Estimated by a model fitted to DFT

At the ML-predicted HSE level, a vacancy of As next to interstitial Li in cubic BAs (space group F-43m) (remark: shallow levels aren't counted) shows a transition level above valence band (+1/0) of 0.54 eV.

According to ML-estimated HSE, a vacancy of Hf next to interstitial Cr in monoclinic HfO2 (space group P21/c) (remark: shallow levels aren't counted) has a transition level above valence band (+2/+1) of 1.68 eV.

At the estimated HSE level, a defect pair of In-site Y and O-site N in bixbyite In₂O₃ (remark: shallow levels aren't counted) shows a transition level above valence band (+1/0) of 1.72 eV.

According to ML-predicted HSE, a defect pair of Cl on a lattice site and Al on a lattice site in diamond-cubic Ge (remark: shallow levels aren't counted) has a transition level above valence band (+1/0) of 0.42 eV.